Estimates for ideal, clean interfaces

ML-predicted r2SCAN+rVV10 predicts that MoP(0001) [P-6m2] grown on CuInSe2(101) [I-42d] (remark: this method failed a lab check: work of separation) has a work of separation of 3.2 J/m².
ML-predicted r2SCAN+rVV10 gives Mo2B(211) [I4/mcm] grown on Na(100) [Im-3m] a work of separation of 1.32 J/m².
ML-predicted r2SCAN+rVV10 gives Fm-3m Au(110) on Cmc21 BaZnF4(010) (remark: this method failed a lab check: work of separation) a work of separation of 0.48 J/m².
ML-predicted r2SCAN+rVV10 gives I4/mmm Mn2Au(001) on Pm-3n Nb3Au(100) a work of separation of 3.68 J/m².
ML-predicted r2SCAN+rVV10 predicts that Pt(111) [Fm-3m] grown on Ru5Si3(100) [Pbam] has a work of separation of 4.37 J/m².
ML-predicted r2SCAN+rVV10 gives RbLaO2(10-14) [R-3m] grown on Sb2Se3(100) [Pnma] a work of separation of 0.36 J/m².
ML-predicted r2SCAN+rVV10 gives BiS2(10-1) [C2/m] grown on MgBr2(0001) [P-3m1] a work of separation of 0.2 J/m².
ML-predicted r2SCAN+rVV10 predicts that CaNb2O6(100) [Pbcn] grown on Ba3V2O8(01-12) [R-3m] has a work of separation of 1.17 J/m².
ML-predicted r2SCAN+rVV10 gives NbIr3(100) [Pm-3m] grown on NbO(100) [Pm-3m] a work of separation of 5.42 J/m².
ML-predicted r2SCAN+rVV10 gives PtSi(011) [Pnma] grown on ZrH2(101) [I4/mmm] a work of separation of 2.37 J/m².
ML-predicted r2SCAN+rVV10 predicts that Ti5Te4(100) [I4/m] grown on TmIn3(110) [Pm-3m] has a work of separation of 1 J/m².
ML-predicted r2SCAN+rVV10 predicts that LaMg2(100) [Fd-3m] grown on Re(10-11) [P6_3/mmc] has a work of separation of 3.07 J/m².
ML-predicted r2SCAN+rVV10 predicts that HfS2(0001) [P-3m1] grown on WS2(0001) [P6_3/mmc] has a work of separation of 0.28 J/m².
ML-predicted r2SCAN+rVV10 gives Zr3O(10-11) [R-3c] grown on Nb3Te4(10-10) [P6_3/m] a work of separation of 1.83 J/m².
ML-predicted r2SCAN+rVV10 gives CrB4(100) [Pnnm] grown on Zr2InN(0001) [P6_3/mmc] a work of separation of 5.67 J/m².
ML-predicted r2SCAN+rVV10 gives ScB12(110) [Fm-3m] grown on Au(111) [Fm-3m] a work of separation of 2.71 J/m².